Surrogate-model predictions

## tetragonal ZrO2, Na_i migration, +1 charge state
estimated DFT-r2SCAN results
migration barrier: 1.98 eV

## zincblende CdTe, cadmium-vacancy-assisted migration of cadmium-site molybdenum, neutral
ML-estimated DFT-HSE06 results
migration barrier: 1.62 eV

## monoclinic HfO2, Fe_i migration, +3 charge state
ML-DFT-r2SCAN results
migration barrier: 3.3 eV

## rocksalt MgO, oxygen-vacancy-assisted migration of oxygen-site chlorine, -1 charge state
estimated DFT-r2SCAN results
migration barrier: 5.15 eV

## SiC [F-43m], Cl migration by the interstitial mechanism, 3C, charge +3
estimated DFT-r2SCAN results
migration barrier: 2.8 eV